# ML estimates for materials that may not exist

We ran ML-r2SCAN+rVV10 on Ca₄Bi₂O(001) (I4/mmm) covered by TiH₂(112) (I4/mmm) (remark: this method failed a lab check) and found that its interface separation energy is 1.01 J m-2. We ran ML-r2SCAN+rVV10 on GeSe(001) (Pnma) covered by La₂O₂Se(011̄1) (P3̄m1) (remark: this method failed a lab check) and found that its interface separation energy is 0.51 J m-2. We ran ML-r2SCAN+rVV10 on Bi₂O₂Se(103) (I4/mmm) covered by RuB₂(100) (Pmmn) (remark: this method failed a lab check) and found that its interface separation energy is 1.75 J m-2. When AlF₃(0001) (R3̄c) covered by TmAu(111) (Pm3̄m), fit 2 is calculated with ML-r2SCAN+rVV10 (remark: this method failed a lab check), the interface separation energy is 1.80 J m-2. We ran ML-r2SCAN+rVV10 on Pnma HfSi(001) on Immm CsS(011) (remark: this method failed a lab check) and found that its interface separation energy is 0.94 J m-2. We ran ML-r2SCAN+rVV10 on Cu(100) (Fm3̄m) covered by PdTe(101̄0) (P6₃/mmc), fit 4 (remark: this method failed a lab check) and found that its interface separation energy is 1.86 J m-2. We ran ML-r2SCAN+rVV10 on P63/mmc Ru(10-10) on P4mm BaTiO3(100) (remark: this method failed a lab check) and found that its interface separation energy is 2.37 J m-2. We ran ML-r2SCAN+rVV10 on F-43m GaP(110) on P63/mmc Sc2O2S(0001) (remark: this method failed a lab check) and found that its interface separation energy is 0.47 J m-2. We ran ML-r2SCAN+rVV10 on Y₂GeO₅(201̄) (C2/c) covered by SrTiO₃(100) (Pm3̄m) (remark: this method failed a lab check) and found that its interface separation energy is 1.45 J m-2. We ran ML-r2SCAN+rVV10 on Fd-3m ZrMo2(110) on R-3c Ga2O3(0001), fit 3 (remark: this method failed a lab check) and found that its interface separation energy is 3.03 J m-2. We ran ML-r2SCAN+rVV10 on LaN(100) (Fm3̄m) covered by La₂O₂Te(102) (I4/mmm) (remark: this method failed a lab check) and found that its interface separation energy is 0.90 J m-2. When Nd₂O₂S(0001) (P3̄m1) covered by MoC(101̄0) (P6̄m2) is calculated with ML-r2SCAN+rVV10 (remark: this method failed a lab check), the interface separation energy is 1.34 J m-2. When CuS(0001) (P6₃/mmc) covered by RuB₂(100) (Pmmn), fit 2 is calculated with ML-r2SCAN+rVV10 (remark: this method failed a lab check), the interface separation energy is 2.12 J m-2. We ran ML-r2SCAN+rVV10 on NdB₆(111) (Pm3̄m) covered by Os(0001) (P6₃/mmc) (remark: this method failed a lab check) and found that its interface separation energy is 3.55 J m-2. When Pm-3m TbMg(110) on I-42d CuGaSe2(110) is calculated with ML-r2SCAN+rVV10 (remark: this method failed a lab check), the interface separation energy is 2.19 J m-2. When R-3m Sr3V2O8(01-12) on R-3m RbTbS2(10-11) is calculated with ML-r2SCAN+rVV10 (remark: this method failed a lab check), the interface separation energy is 0.76 J m-2. We ran ML-r2SCAN+rVV10 on Cu(111) (Fm3̄m) covered by CrO₂(110) (P4₂/mnm), fit 2 (remark: this method failed a lab check) and found that its interface separation energy is 2.15 J m-2. When CdAs₂(100) (I4₁22) covered by BaGeF₆(112̄0) (R3̄m) is calculated with ML-r2SCAN+rVV10 (remark: this method failed a lab check), the interface separation energy is 0.30 J m-2. When R-3m Bi2Te3(0001) on R-3m NaTmS2(0001) is calculated with ML-r2SCAN+rVV10 (remark: this method failed a lab check), the interface separation energy is 0.28 J m-2. We ran ML-r2SCAN+rVV10 on La₂TiO₅(001) (Pnma) covered by BaSe₃(100) (P4̄2₁m) (remark: this method failed a lab check) and found that its interface separation energy is 0.75 J m-2. We ran ML-r2SCAN+rVV10 on Pnnm FeP2(001) on Pnma Li3PO4(101) (remark: this method failed a lab check) and found that its interface separation energy is 0.77 J m-2. When ZnO(101̄0) (P6₃mc) covered by WSe₂(0001) (P6₃/mmc) is calculated with ML-r2SCAN+rVV10 (remark: this method failed a lab check), the interface separation energy is 0.48 J m-2. When Al(100) (Fm3̄m) covered by CrB₄(100) (Pnnm) is calculated with ML-r2SCAN+rVV10 (remark: this method failed a lab check), the interface separation energy is 4.28 J m-2. When MgSe(100) (Fm3̄m) covered by Ru₇B₃(0001) (P6₃mc) is calculated with ML-r2SCAN+rVV10 (remark: this method failed a lab check), the interface separation energy is 1.86 J m-2.